Neural-network predictions (not simulated directly)

Crystal; Symmetry; Case; Method; Remark; Result
triclinic C14H13N3O2; P-1, triclinic; -; ML-r²SCAN+rVV10; -; formation energy -0.10 eV per atom
R-3m RbLuS2(10-11) on Pnma MoO3(100); -; -; ML-r²SCAN+rVV10 with HSE06 band edges; -; valence offset (film less substrate) 2.65 eV
cubic BaScAu2; Fm-3m, cubic; -; ML-r2SCAN; -; phonon-limited resistivity at 300 K 47 μΩ cm
orthorhombic GaScBr2; Pnma, orthorhombic; (301) slab; an ML model of the study of adsorption in HSE06 (starting from r²SCAN+rVV10's structures); -; adsorption energy of O by HSE06 -0.75 eV
SbON; P21/c; -; ML-r²SCAN+rVV10; -; shear modulus 21.6 GPa
1L-WSe2/Ni (111); -; -; ML-r²SCAN+rVV10; -; unrelaxed work of separation 1.07 J/m²
amorphous SiO2/HfO2 with an oxide layer of 75% Lu and 25% B; -; -; ML-r2SCAN; "a learned potential made the glass; this method failed a lab check; the HfO2 is largely crystalline"; threshold shift -0.204 V
a-Al2O3 covered by largely disordered Mg; -; -; ML-r2SCAN; a learned potential made the glass; unrelaxed work of separation 1.93 J/m²
monoclinic Yb3W2AlO12; P2, monoclinic; -; ML-r2SCAN; -; shear modulus 79 GPa
KTaO3–PbZrO3 heterointerface, pseudomorphic on Ba0.5Pb0.5TiO3(001); -; -; an ML model of a dielectric-dependent hybrid + SOC; this method failed a lab check; electron barrier from the first layer into the second 0.50 eV
Fr3Al6Sb2Te6As; P-1; -; ML-r2SCAN; -; electronic permittivity by r2SCAN 6.12
RbNa3Th2Sc4Te12; P-1; -; ML-r²SCAN+rVV10; -; shear modulus 15.6 GPa
orthorhombic ZrSc10Co2NiPd5; Immm, orthorhombic; (017) slab; ML-r2SCAN; -; surface energy 1.48 J/m²
a-ZrO2 covered by MoY; -; -; ML-r2SCAN; a learned potential made the glass; unrelaxed work of separation 3.97 J/m²
Nd12Zn3Te3C2O26; P21/m; (100) surface; ML-r2SCAN; -; surface energy 0.85 J/m²
Cs2Ag2HfS4; C222; -; ML-HSE06; -; estimated band gap 3.15 eV
monoclinic Ca2MgTeO6; C2/m, monoclinic; -; ML-r2SCAN; -; hole mass 2.20 m_e
cubic Na4Al3Hf3O12Cl; P-43n, cubic; -; ML-HSE06; -; estimated band gap 6.02 eV
monoclinic Mg2GaTe3Br; Cm, monoclinic; -; ML-r²SCAN+rVV10; -; estimated band gap 1.22 eV
CaPdO3; Pnma; -; ML-r²SCAN+rVV10, without spin-orbit coupling, over all directions; -; electron effective mass 1.43 electron masses
monoclinic SrNbSi2O7; C2, monoclinic; -; ML-r2SCAN; -; shear modulus 64 GPa
Gd4Bi2O9; I4/m; -; ML-r²SCAN+U, with HSE06's ε∞; -; static dielectric constant 18.7
cubic Sc2AgHg; Fm-3m, cubic; -; ML-r2SCAN; -; formation energy -0.37 eV per atom
orthorhombic CaTb2Se4; Pnma, orthorhombic; -; ML-r2SCAN; -; electron effective mass 0.51 electron masses
amorphous W-doped SiO2 (23 cation % W); -; -; ML-r²SCAN+rVV10; a learned potential made the glass; density 3.21 g/cm³
rhombohedral silver thioantimonite (Ag3SbS3); R-3, rhombohedral; -; ML-r²SCAN+rVV10; -; electron effective mass 0.48 electron masses
monoclinic NiSc2IrO6; P21/c, monoclinic; 300 K; ML-r²SCAN+U; -; isotopically pure lattice thermal conductivity 5.2 W/(m K)
amorphous Al35.7La6.2Zr2.2O33.6N22.4; -; -; ML-r²SCAN+rVV10; a learned potential made the glass; formation energy -2.51 eV/atom
a-Al0.7Ca0.3O1.35/Ge interface; -; -; ML-r²SCAN with hybrid band edges; "a learned potential made the glass; this method failed a lab check"; electron barrier 2.84 eV
orthorhombic FrYZnSe3; Cmcm, orthorhombic; -; ML-r²SCAN+rVV10; -; electron effective mass 0.57 electron masses
monoclinic C8H24N2O4S; P2/c, monoclinic; -; ML-r²SCAN+rVV10; -; hole mass 15.3 m_e
Al0.75Ga0.25As–AlAs0.6875P0.3125 heterointerface, pseudomorphic on In0.03Al0.97P(110); -; -; ML-HSE06 + SOC; this method failed a lab check; hole barrier from the first layer into the second 0.37 eV